Predictions of a model fitted to DFT for possibly hypothetical materials

W2Sb (C2/m), (310) slab / ML-r2SCAN meta-GGA / surface energy γ 0.9 J/m2